Surrogate-model predictions

{"compound": "4H-SiC", "system": "complex of vanadium on the Si site and Zn on the C site", "method": "ML-estimated DFT-HSE06", "binding energy (positive if they attract) (Fermi level at the conduction band's bottom) [eV]": -0.29}
{"compound": "β-trisilicon tetranitride", "system": "silicon-site strontium paired with a vanadium interstitial", "method": "ML-HSE06", "binding energy (positive if they attract) (Sr_Si(0) + vanadium_i(+2) → Sr_Si–vanadium_i(+2)) [eV]": 1.34}
{"compound": "α-Al2O3", "system": "single Ge atom replacing Al directly beside one Be atom in an interstitial position", "method": "surrogate HSE06", "pair binding energy (Ge_Al(-1) + Be_i(0) → Ge_Al–Be_i(-1)) [eV]": 1.41}
{"compound": "zinc-blende GaAs", "system": "Ga on As's site next to interstitial F", "method": "surrogate HSE06", "binding energy (positive if they attract) (Ga_As(0) + F_i(+1) → Ga_As–F_i(+1)) [eV]": 1.04}
{"compound": "wurtzite ZnO", "space_group": "P63mc", "system": "complex of a sulfur dopant on an oxygen site and vanadium in an interstitial position", "method": "ML-HSE06", "complex binding energy (S_O^× + vanadium_i^• → (S_O-vanadium_i)^•, positive = bound) [eV]": 0.1}
{"compound": "CaF2", "space_group": "Fm-3m", "system": "C substituting for F and the Zn_Ca substitutional defect side by side", "method": "estimated HSE06", "binding energy of the complex formed via C_F(+1) + Zn_Ca(0) → C_F–Zn_Ca(+1) [eV]": 2}
{"compound": "Ge-I", "system": "single B atom replacing Ge as a nearest neighbour of substitutional Sb on the Ge site", "method": "ML-predicted HSE06", "binding energy (positive if they attract) (B_Ge(-1) + Sb_Ge(+1) → B_Ge–Sb_Ge(0)) [eV]": 0.34}
{"compound": "wurtzite AlN", "space_group": "P63mc", "system": "Y atom occupying an Al site beside Fe replacing an Al atom", "method": "ML-HSE06", "complex binding energy for total charge +1 [eV]": 0.23}
{"compound": "diamond cubic Si", "space_group": "Fd-3m", "system": "interstitial Cu next to interstitial vanadium (V, which isn't a vacancy)", "method": "ML-predicted HSE", "complex binding energy for neutral defects (> 0 is attractive) [eV]": 0.93}
{"compound": "monoclinic HfO2", "space_group": "P21/c", "system": "boron on the hafnium site next to the oxygen vacancy", "method": "ML-HSE06", "binding energy (positive if they attract) (B_Hf(-2) + v_O(0) → B_Hf–v_O(-2)) [eV]": 0.9}
{"compound": "beta-Ga2O3", "space_group": "C2/m", "system": "lithium at a gallium site paired with an extra, interstitial manganese atom", "method": "estimated HSE06", "binding energy (positive if they attract) (Li_Ga(-2) + Mn_i(+2) → Li_Ga–Mn_i(0)) [eV]": 2.67}
{"compound": "zinc-blende InP", "space_group": "F-43m", "system": "Cd replacing an In atom paired with a Cl_P substitution", "method": "ML-predicted HSE06", "E_B (neutral) [eV]": 1.93}
{"compound": "monoclinic ZrO2", "space_group": "P21/c", "system": "Cd substituting for Zr next to Sc occupying one Zr site", "method": "estimated HSE06", "binding energy (positive if they attract) (Cd_Zr(+1) + Sc_Zr(0) → Cd_Zr–Sc_Zr(+1)) [eV]": 0.78}
{"compound": "sinoite (Si2N2O)", "system": "Hf replacing a Si atom paired with substitutional Li on the Si sublattice", "method": "surrogate HSE06", "binding energy (positive if they attract) (Hf_Si(0) + Li_Si(0) → Hf_Si–Li_Si(0)) [eV]": 0.89}
{"compound": "InGaZnO4", "space_group": "P2/m", "system": "single Sc atom replacing In immediately neighbouring a single Mn atom replacing Ga, an ordered alloy", "method": "estimated HSE06", "complex binding energy for total charge +1 [eV]": 0.09}
{"compound": "α-quartz SiO2", "system": "interstitial Cr next to interstitial Li", "method": "ML-HSE06", "energy released by the reaction Cr_i(0) + Li_i(+1) → Cr_i–Li_i(+1) [eV]": 0.46}
{"compound": "HfZrO4", "space_group": "Pc", "system": "nearest-neighbour pair of a single Zr atom replacing O and one F atom in place of a host O atom, an ordered alloy", "method": "surrogate HSE06", "binding energy evaluated at mid-gap [eV]": -0.27}
{"compound": "hexagonal La2O3", "system": "one Be atom in an interstitial position immediately neighbouring the N-on-O substitution", "method": "ML-HSE06", "stabilization energy of the pair in N_O(+5) + Be_i(+2) → N_O–Be_i(+7) [eV]": -0.97}
{"compound": "wurtzite GaN", "space_group": "P63mc", "system": "Zn occupying one Ga site as a nearest neighbour of a single Cl atom replacing N", "method": "estimated HSE06", "binding energy for E_F pinned at the valence band's top [eV]": 1.21}